1. Pnnm Zr2Se(010) on P4/mmm MnAl(001): ML-r²SCAN+rVV10 (remark: this method failed a lab check) interfacial work of separation 2.86 J/m2
2. InAs(110) covered by GaAs(110): ML-r²SCAN+rVV10 (remark: this method failed a lab check) interfacial work of separation 1.10 J/m2
3. LiTl(100) covered by MgS(100), fit 4: ML-r²SCAN+rVV10 (remark: this method failed a lab check) interfacial work of separation 0.63 J/m2
4. Si(100) covered by NaI(100): ML-r²SCAN+rVV10 (remark: this method failed a lab check) interfacial work of separation 0.41 J/m2
5. Ge4As2Te7(0001) covered by CuAu(001): ML-r²SCAN+rVV10 (remark: this method failed a lab check) interfacial work of separation 1.55 J/m2
6. NaInS2(10-14) covered by TiSi2(010) [Cmcm]: ML-r²SCAN+rVV10 (remark: this method failed a lab check) interfacial work of separation 1.37 J/m2
7. NaTmS2(10-11) covered by SrCuAs(10-12): ML-r²SCAN+rVV10 (remark: this method failed a lab check) interfacial work of separation 0.85 J/m2
8. R-3m B6P(0001) on F-43m BP(110): ML-r²SCAN+rVV10 (remark: this method failed a lab check) interfacial work of separation 3.74 J/m2